formula, symmetry, system, functional, remark, result
LaInO3, Ibca, -, ML-DFT-r2SCAN, -, bulk modulus B 135 GPa
NdMg2GaO5, Cmcm, -, ML-DFT-r2SCAN, 4f levels left out, predicted electronic band gap 3.88 eV
Ca4Au2O9, P-3c1, -, ML-DFT-r2SCAN, -, r2SCAN electronic dielectric constant 4.93
FeRhNi3, Cmcm, "neutral vacancy on the Ni sublattice (V_Ni), under nickel-rich conditions", ML-DFT-r2SCAN, -, ΔE_f 1.67 eV